# Approximate values from a learned model

- ordered Cd₀.₄Zn₀.₆O (space group P4mm, tetragonal): ML-DD-r2SCANH with spin-orbit coupling DD-r2SCANH minimum direct gap minus fundamental gap 0.00 eV
- Ag2CdSiTe2S2 (space group C2/m): ML-r2SCAN+rVV10 m*_DOS (electrons) 0.19 m₀
- Ag₂Cs₃F₁₀Lu (space group I4/mcm, tetragonal): ML-HSE06 reflectance R (hν < E_g) 0.07
- LaS₃Sc (space group Pnma, orthorhombic), N_S center: ML-r2SCAN with HSE06 band edges (remark: further charges may be stable) (0/1−) charge transition level below the CBM 2.1 eV
- BaS₂Zn (space group Pmmn, orthorhombic): ML-r2SCAN + spin-orbit coupling VB spin splitting 0.0 meV
- terbium tritelluride (space group Cmcm, orthorhombic): ML-r2SCAN+rVV10 reflectance at 550 nm 45 %
- AlF₃(10-11)/ScAlN₂(110) [wurtzite (10-10)] interface, fit 2: ML-r2SCAN+rVV10 with HSE06 band edges band offset CBM(film) − CBM(substrate) 1.0 eV
- Al₅PSb₂Se₃ (space group Pmm2, orthorhombic): ML-HSEsol average volume per atom 26 Å³ per atom
- AlCl₆KNa₂ (space group Pnnm, orthorhombic): ML-r2SCAN+rVV10 mass per unit volume 2.1 g/cc
- BaPtScY (space group F-43m, cubic): ML-r2SCAN formation energy with SOC -0.6 eV atom⁻¹
- SiGe(110)/Nb₂O₅(111) interface: ML-r2SCAN+rVV10 with HSE06 band edges band offset CBM(film) − CBM(substrate) 0.3 eV
- C₁₀H₁₂N₄O₃ (space group P2₁, monoclinic): ML-r2SCAN + spin-orbit coupling VB spin splitting 0.0 meV